Os(0001) on La2SiO5(−101) (X1 oxyorthosilicate structure)
functional: ML-r²SCAN+rVV10
remark: this method failed a lab check
work of separation (WoS): 1.2 J/m2

FSbSr₂ in I-42d, no. 122
functional: ML-r2SCAN
ΔHf: -2.2 eV per atom

Ga₄La₂Rh₃Zn(112) in P-4m2, no. 115
functional: ML-r2SCAN
work function: 3.8 eV

strontium monosilicide on top of aluminum antimonide (001)
functional: ML-r2SCAN
specific interface energy γi: -0.4 J/m2

P63/mmc Ru(0001) on P-4m2 InGaP2(001) [zincblende (100)], fit 2
functional: ML-r²SCAN+rVV10 with HSE06 band edges
remark: this method failed a lab check
n-type Schottky barrier: 0.8 eV

Ga₄H₇NO₂ in P2₁, no. 4
functional: ML-r²SCAN+rVV10
effective mass of electrons: 0.7 m0

Ba13RaMn3AsP12 in P21/m
functional: ML-r²SCAN+rVV10
estimated VBM–CBM gap: 0.0 eV

NiAu3Sn6Te6 in R-3, (02-21) surface
functional: ML-BEEF-vdW, on RPBE's structures
BEEF-vdW hydrogen adsorption energy E_ads: 0.1 eV

AgNa₂PS₄ in I-4, no. 82, at 300 K
functional: ML-r2SCAN
lattice thermal conductivity κ_pure of isotopically pure material: 0.5 W/(m·K)

N₈Sb₂WZr₃ in R-3, no. 148
functional: ML-r2SCAN
effective mass of electrons: 0.8 m0

Pd8Au7In3 in Amm2
functional: ML-r²SCAN+rVV10
estimated VBM–CBM gap: 0.0 eV

GaSeSi in R-3m, no. 166, Si and Ga on each other's sites, charge: 0
functional: ML-r2SCAN
E_f (close antisite pair): 1.3 eV

Sc₂Se₄Sr in Pnma, no. 62
functional: ML-r²SCAN+rVV10
estimated VBM–CBM gap: 1.3 eV

a-Hf₁₈.₆Zr₁₂.₅La₂.₇O₆₆.₂
functional: ML-r²SCAN with HSE06's shift
remark: a learned potential made the glass; this method failed a lab check
estimated Tauc gap: 5.3 eV

a-Al₂₄.₆Zn₁₉.₃O₅₆.₁
functional: ML-r²SCAN+rVV10
remark: a learned potential made the glass
mass density ρm: 4.0 g cm⁻³

crystalline NiZrN2 on amorphous SiO2
functional: ML-r2SCAN
remark: a learned potential made the glass; this method failed a lab check
effective workfunction Φ_eff: 3.7 eV

Co₃Ir₆Ni₂Pd₄(001) in P4/n, no. 85
functional: ML-RPBE
RPBE adsorption energy of O: 1.4 eV

Ti4CuO2 in P63/mmc
functional: ML-r2SCAN
bulk modulus: 181 GPa

MgBe2(PO4)2 in R3, (0001) surface
functional: ML-r2SCAN
E_vac − E_VBM: 7.3 eV

B2 YbIn(100) covered by hexagonal Ta₃AlC₂(0001), fit 3
functional: ML-r²SCAN+rVV10
remark: this method failed a lab check
work of interfacial separation: 3.2 J/m2

amorphous Si59Sr30Ta11 oxynitride with 14% N
functional: an ML model of a learned potential
ρ_mass: 3.8 g cm⁻³

tetragonal strontium molybdate (112) covered by t-ZrO₂(101)
functional: ML-r²SCAN+rVV10
remark: this method failed a lab check
work of interfacial separation: 1.3 J/m2

Ga₄KS₂SiTe₅Tl in P-1, no. 2, neutral Te vacancy (VTe), Te-rich
functional: ML-r²SCAN+rVV10
defect formation energy: 2.0 eV

amorphous arsenic-tellurium-selenium-sulfur (26 at.% As, 6 at.% Te, 43 at.% Se and 25 at.% S)
functional: ML-r²SCAN+rVV10
remark: a learned potential made the glass
mass density ρm: 4.0 g cm⁻³